Estimates for ideal, clean interfaces

PbSe(100) (Fm-3m)/RbN3(101) (I4/mcm) interface; ML-estimated r2SCAN+rVV10; work of separation (WoS) 0.24 J/m²
Bi(01-12) (R-3m)/Ti5Si4(001) (P41212) interface; ML-estimated r2SCAN+rVV10; work of separation (WoS) 2.01 J/m²
Fe3Si(110) (Fm-3m)/CaH2(011) (Pnma) interface; ML-estimated r2SCAN+rVV10 (remark: this method failed a lab check: work of separation); work of separation (WoS) 1.89 J/m²
In2S3(001) (I41/amd)/BaO2(001) (I4/mmm) interface; ML-estimated r2SCAN+rVV10; work of separation (WoS) 0.66 J/m²
C2/c BiVO4(010) on Fm-3m Cs2SnCl6(111); ML-estimated r2SCAN+rVV10; work of separation (WoS) 0.26 J/m²
ErMg(110) (Pm-3m)/Co2B(101) (I4/mcm) interface; ML-estimated r2SCAN+rVV10; work of separation (WoS) 3.57 J/m²
RbDyS2(11-20) (R-3m)/CaIn2P2(0001) (P63/mmc) interface; ML-estimated r2SCAN+rVV10; work of separation (WoS) 1.09 J/m²
CoGa(110) (Pm-3m)/La2BiO2(103) (I4/mmm) interface; ML-estimated r2SCAN+rVV10; work of separation (WoS) 1.34 J/m²